crystal; symmetry; theory; remark; highest optical phonon frequency at Γ [cm⁻¹]
CsSc3Mn2P2S11; P-1; ML-r²SCAN+rVV10; without LO-TO splitting; 562